Estimated by a model fitted to DFT

* beta-Si3N4, Mg–S complex (Mg_Si–S_N): ML-estimated HSE06 hybrid DFT (remark: shallow levels aren't counted) E_CBM - E(-/3-) 0.12 eV
* zinc-blende GaAs in F-43m, cubic, B–S complex (B_Ga–S_As): ML-estimated HSE06 hybrid DFT binding energy E_b (B_Ga× + S_As• ⇌ (B_Ga-S_As)•, energy released on pairing) -0.27 eV
* wurtzite GaN in P63mc, Mg on Ga's site next to Na on Ga's site: ML-predicted HSE06 hybrid DFT binding energy E_b (Mg_Ga′ + Na_Ga′′ ⇌ (Mg_Ga-Na_Ga)′′′, energy released on pairing) -1 eV
* rhombohedral LaAlO3 in R-3c, rhombohedral, Ga–S complex (Ga_Al–S_O): surrogate HSE06 hybrid DFT (remark: shallow levels aren't counted) E(6+/4+) - E_VBM 0.59 eV
* bixbyite In2O3, Cd–Ta complex (Cd_In–Ta_In): ML-predicted HSE06 hybrid DFT (remark: shallow levels aren't counted) E(2+/+) - E_VBM 0.13 eV
* monoclinic HfO2 in P21/c, Be on Hf's site next to Se on O's site: estimated HSE06 hybrid DFT binding energy E_b (Be_Hf× + Se_O•••• ⇌ (Be_Hf-Se_O)••••, energy released on pairing) 5.38 eV
* diamond cubic Si in Fd-3m, Pt on Si's site next to interstitial vanadium (V, which isn't a vacancy): ML-estimated HSE06 hybrid DFT binding energy E_b (Pt_Si× + vanadium_i• ⇌ (Pt_Si-vanadium_i)•, energy released on pairing) 1.24 eV
* ZnTe in F-43m, Ge migration by the vacancy mechanism, zinc-blende, on Zn's site, paired with a vacancy of Zn, charge 0: ML-estimated r2SCAN meta-GGA migration barrier 1.66 eV